Output of a DFT surrogate for possibly hypothetical materials.

[ML-DFT-r2SCAN] La3Ce2Si9Ir5Pt2 (P-31m): compression modulus = 141 GPa
[ML-r2SCAN with HSE06 band edges] La2Ni3 on Ga2AsSb(001) (remark: this method failed a lab check): n-type barrier height = -0.15 eV
[ML-DFT-r2SCAN] ZrGaMo4PPt (C222, No. 21): elastic shear modulus = 100 GPa
[ML-DFT-r2SCAN] lanthanum rhodium arsenide (LaRhAs) (I4_1md, No. 109), (100) face: work function = 3.46 eV
[ML-DFT-r2SCAN] Sc6ZnGaC2 (Fm-3m) (remark: without LO-TO splitting): highest optical phonon frequency at Γ = 542 cm-1
[ML-DFT-r2SCAN] SrCuO9 (P4/nmm): elastic shear modulus = 13.6 GPa
[an ML model of a dielectric-dependent hybrid+SOC] interface of Sr0.5Pb0.5HfO3 with La0.5Y0.5ScO3, (001) orientation, at the in-plane lattice constant of SrTiO3 (remark: this method failed a lab check): valence band offset Ev(Sr0.5Pb0.5HfO3) − Ev(La0.5Y0.5ScO3) = 0.79 eV
[ML-DFT-r2SCAN] intermetallic ScCu3 (I4/mmm, No. 139): heat of formation = -0.13 eV atom⁻¹
[ML-r2SCAN+rVV10] MgTe2 (100)/Cd (10-10), coincidence cell 2 (remark: this method failed a lab check): separation work = 0.63 J m⁻²
[ML-DFT-HSE06] Zn3Te2Se (Cc, No. 9), selenium on the zinc site (Se_Zn) (remark: further charges may be stable): E(+1/0) - E_VBM = 0.38 eV
[ML-r2SCAN+rVV10] cesium titanium oxide (Cs2Ti2O5) (C2/m, No. 12), (20-1) face: ionisation energy = 4.34 eV
[ML-DFT-r2SCAN] intermetallic Er6Ni2Ga (Immm, No. 71) (remark: 4f levels left out): predicted band-gap energy = 0.00 eV